Neural-network predictions for materials that may not exist (not calculations).

Q: What does ML-DFT (r2SCAN) give for TiV<sub>2</sub>Au (Ama2)?
A: The spin-orbit-corrected formation energy per atom is -0.26 eV per atom.